| Compound | Symmetry | Theory | Result |
|---|---|---|---|
| Sr7W4S19 | C2/m, #12 | ML-r2SCANh | ε_inf 5.40 |
| CuC2Se2O6F6 | P-1, #2 | ML-HSE06 | ε_inf 2.49 |
| RbCd2InTe4 | I-42m | ML-r2SCAN | electronic dielectric permittivity εel (r2SCAN meta-GGA) 6.93 |
| Y2ZnCu2As4Se12 | Fd-3m, #227 | ML-r2SCAN and PBEsol+U | ε_inf 16.9 |